RhNi5CuGa2Ti (Pnma) was studied in ML-r2SCAN, where its free-carrier plasma energy without interband screening equals 3.2 eV.
Within ML-r2SCAN, ScTe4 (I4/mmm) is found to have a free-carrier plasma energy without interband screening of 4.8 eV.
Mn3V2Ti3 (Immm) was studied in ML-r2SCAN, where its free-carrier plasma energy without interband screening equals 4.4 eV.
In2Ga9La (R-3m) was studied in ML-r2SCAN, where its free-carrier plasma energy without interband screening equals 5.8 eV.